Neural-network predictions for known or invented materials (not first-principles results)

formula, space group, functional, static relative permittivity
Ba4GeO5, I4, ML-DFT (r2SCAN), 37